Surrogate-model predictions

estimated r2SCAN+rVV10 gives a cubic Yb (110)/cubic LaPt$_2$ (110) junction an interfacial work of separation of 2.6 J/m^2.

estimated r2SCAN+rVV10 predicts that an orthorhombic MoGe$_2$ (001)/cubic Li$_3$Sb (110) junction (remark: this method failed a lab check: work of separation) has an interfacial work of separation of 1.9 J/m^2.

estimated r2SCAN+rVV10 predicts that a TiO$_2$ (101) (I4$_1$/amd)/monoclinic Cu$_2$SiS$_3$ (010) junction has an interfacial work of separation of 1.3 J/m^2.

estimated r2SCAN+rVV10 gives a hexagonal Ti$_3$Al (0001)/hexagonal La (0001) junction an interfacial work of separation of 2.6 J/m^2.

estimated r2SCAN+rVV10 predicts that a cubic Co (100)/cubic RhSi (100) junction has an interfacial work of separation of 3.7 J/m^2.

estimated r2SCAN+rVV10 gives a TaN (11$\bar{2}$0) (P$\bar{6}$m2)/SiO$_2$ (001) (P4$_1$2$_1$2) junction (remark: this method failed a lab check: work of separation) an interfacial work of separation of 2.7 J/m^2.

estimated r2SCAN+rVV10 gives P6/mmm ZrB2(0001) on Im-3m Fe(100) an interfacial work of separation of 5 J/m^2.

estimated r2SCAN+rVV10 gives I41md NbP(103) on P63/mmc Ti2AlN(10-10) an interfacial work of separation of 2.1 J/m^2.

estimated r2SCAN+rVV10 predicts that the interface between Ta (110) and KMgF$_3$ (110) (remark: this method failed a lab check: a work of adhesion's change between two substrates) has an interfacial work of separation of 0.8 J/m^2.

estimated r2SCAN+rVV10 gives an orthorhombic LaRh (010)/orthorhombic Cu$_2$SnTe$_3$ (010) junction an interfacial work of separation of 1.7 J/m^2.

estimated r2SCAN+rVV10 predicts that a tetragonal FePt (001)/trigonal La$_2$O$_3$ (0001) junction (remark: this method failed a lab check: work of separation) has an interfacial work of separation of 1.5 J/m^2.

estimated r2SCAN+rVV10 predicts that a cubic Cs (100)/tetragonal CdGeAs$_2$ (101) junction (remark: this method failed a lab check: work of separation) has an interfacial work of separation of 0.9 J/m^2.

estimated r2SCAN+rVV10 gives Cmcm ZrGe2(001) on Fm-3m NaCl(110) (remark: this method failed a lab check: work of separation) an interfacial work of separation of 0.5 J/m^2.

estimated r2SCAN+rVV10 predicts that a cubic Pb (111)/cubic AlSb (100) junction (remark: this method failed a lab check: work of separation) has an interfacial work of separation of 0.9 J/m^2.

estimated r2SCAN+rVV10 predicts that P63/mmc NiAs(10-10) on P6/mmm SrPd5(11-21) has an interfacial work of separation of 2.6 J/m^2.

estimated r2SCAN+rVV10 gives a hexagonal Re (10$\bar{1}$0)/tetragonal Ta$_3$B$_2$ (111) junction an interfacial work of separation of 6 J/m^2.

estimated r2SCAN+rVV10 predicts that an orthorhombic LiC (112)/cubic AlAs (110) junction has an interfacial work of separation of 1.3 J/m^2.

estimated r2SCAN+rVV10 gives a cubic Cu (100)/cubic LiI (100) junction (remark: this method failed a lab check: work of separation) an interfacial work of separation of 0.6 J/m^2.

estimated r2SCAN+rVV10 predicts that P63/mmc Os(10-11) on P63/mmc WS2(0001) (remark: this method failed a lab check: work of separation) has an interfacial work of separation of 1.2 J/m^2.

estimated r2SCAN+rVV10 gives a tetragonal MnPt (001)/cubic ZnAl$_2$O$_4$ (100) junction (remark: this method failed a lab check: work of separation) an interfacial work of separation of 2.8 J/m^2.

estimated r2SCAN+rVV10 gives Fm-3m TiN(100) on Cmcm SnSe(111) (remark: this method failed a lab check: work of separation) an interfacial work of separation of 0.9 J/m^2.

estimated r2SCAN+rVV10 gives I4/m Ga2Te5(101) on Immm Sr2PdO3(001) an interfacial work of separation of 0.4 J/m^2.

estimated r2SCAN+rVV10 gives an orthorhombic Ni$_2$Si (101)/monoclinic LaVO$_4$ (010) junction (remark: this method failed a lab check: work of separation) an interfacial work of separation of 1 J/m^2.

estimated r2SCAN+rVV10 predicts that Fddd TiSi2(001) on Fm-3m Cu(111) has an interfacial work of separation of 3 J/m^2.

estimated r2SCAN+rVV10 predicts that a hexagonal PdTe (10$\bar{1}$1)/orthorhombic MoO$_3$ (100) junction (remark: this method failed a lab check: work of separation) has an interfacial work of separation of 0.4 J/m^2.

estimated r2SCAN+rVV10 predicts that an orthorhombic Ir$_2$Si (010)/trigonal Ti$_2$O (0001) junction has an interfacial work of separation of 5.8 J/m^2.

estimated r2SCAN+rVV10 predicts that a cubic TbHg (111)/cubic Xe (111) junction (remark: this method failed a lab check: work of separation) has an interfacial work of separation of 0.5 J/m^2.

estimated r2SCAN+rVV10 gives P3121 Te(10-10) on I4/mmm La2O2Te(103) an interfacial work of separation of 0.5 J/m^2.

estimated r2SCAN+rVV10 predicts that a trigonal TiSe$_2$ (0001)/tetragonal Cu$_2$CdSnTe$_4$ (101) junction (remark: this method failed a lab check: work of separation) has an interfacial work of separation of 0.3 J/m^2.

estimated r2SCAN+rVV10 predicts that a tetragonal SnF$_4$ (001)/orthorhombic LaAsTe (001) junction has an interfacial work of separation of 0.7 J/m^2.

estimated r2SCAN+rVV10 gives a tetragonal IrO$_2$ (110)/tetragonal ZnF$_2$ (100) junction (remark: this method failed a lab check: work of separation) an interfacial work of separation of 0.9 J/m^2.

estimated r2SCAN+rVV10 gives Pnma PtSi(011) on Fm-3m ErAs(100) an interfacial work of separation of 1.5 J/m^2.